Estimated by a model fitted to DFT

Crystal & Functional & Work of separation [J/m^2] \\
\hline
TbAs(100)/HfIr$_{3}$(100) interface & ML-r²SCAN+rVV10 & 3.78 \\